Neither calculated nor measured, every value below is a machine-learned model's estimate of what the named method would find. Some random noise has been added.

Density functional theory with ML-estimated r2SCAN+rVV10 puts the relaxed work of adhesion for the Pt(111)-on-CuAl2-structured Ni2B(101) interface carrying 3.1e14 atoms/cm² of carbon (remark: this method has passed no lab check, and failed one on pairs that react) at 3.83 J/m2.
Density functional theory with ML-estimated r2SCAN puts the segregation energy (best interface site versus semiconductor bulk, negative values favour pile-up) for one magnesium atom in place of a host Si atom at the junction of CuAl2 and Si(001) (remark: an idealized interface) at -2.9 eV.
The entry for one oxygen atom in an interstitial position at the Ge(111) face beneath a layer of Pt (fcc) (remark: an idealized interface) records the ML-estimated r2SCAN energy of segregation (dopant at the optimal interface site minus dopant in the semiconductor) as -0.8 eV.
System: bismuth occupying one Ge site at the Ge(001) face beneath a layer of Sc0.9Si0.1O1.55 (remark: an idealized interface; a learned potential made the glass); functional: ML-estimated r2SCAN; segregation energy (negative when the best interface site is more stable than a site inside the semiconductor): -0.2 eV.
Question: For the Lu/Si(110) interface with a single ruthenium interstitial (remark: an idealized interface), what is the segregation energy (final minus initial energy as the dopant leaves the semiconductor interior for the best interface site) in ML-estimated r2SCAN? Answer: about -3.32 eV.
Estimated work of separation (relaxed separated slabs minus the joined interface, per unit area, with the impurity on its preferred side) for TiN(001) on Ti-terminated 312 MAX-structured Ti3AlC2(0001) with chlorine at a coverage of 1/3 ML between them (remark: not checked against measurements) (ML-estimated r2SCAN): 0.3 J/m2.
We consider the Au(001)/Hf-terminated orthorhombic perovskite-structured SrHfO3(101) boundary decorated with magnesium at an areal density of 4.5 nm^-2 (remark: this method failed a lab check: a work of adhesion's change between two substrates), for which the ML-estimated r2SCAN+rVV10 work of separation is 2.2 J/m2.
Next is Sn(100)/MnP-structured PtSi(111) with magnesium at a dose of 5.3e14 cm^-2 between film and substrate (remark: this method has passed no lab check, and failed one on pairs that react), where ML-estimated r2SCAN+rVV10 puts the work of adhesion (energy per area to part the interface into relaxed surfaces, leaving the impurity where the energy is lower) at 1.58 J/m2.
Applied to the Ni3Ge/Si(110) heterointerface hosting one arsenic atom in place of a host Si atom (remark: an idealized interface), ML-estimated r2SCAN gives the segregation energy (negative when the best interface site is more stable than a site inside the semiconductor) as about -0.76 eV.
The predicted segregation energy (dopant energy at the best interface site minus that inside the semiconductor) for the V3Si/SiGe(110) interface with titanium at an interstitial site (remark: an idealized interface), using ML-estimated r2SCAN, is -2.19 eV.
Density functional theory with ML-estimated HSE06 puts the trap binding energy (last interstitial only, all species neutral, positive if trapped) for diamond-cubic Ge (Fd-3m) containing tungsten at an interstitial site attached to the ZnV cluster at 2.8 eV.
The interface segregation energy (referenced to the dopant inside the semiconductor, negative if the best interface site attracts it) that ML-estimated r2SCAN assigns to boron on the Si sublattice in the interfacial region of HfH2/Si(001) (remark: an idealized interface) is about -1.42 eV.
The binding energy (positive if they attract) (between neutral defects) that ML-estimated HSE06 assigns to the Pd-N pair (Pd_Si–N_i) in zinc-blende SiGe (atomically ordered alloy) is 0.91 eV.
We consider the hafnium vacancy complexed with an antimony-on-hafnium substitution in monoclinic ordered Hf0.5Zr0.5O2 (Pc, ordered mixed crystal), for which the ML-estimated HSE06 complex binding energy (neutral pair from neutral constituents, positive means attraction) is 3.9 eV.
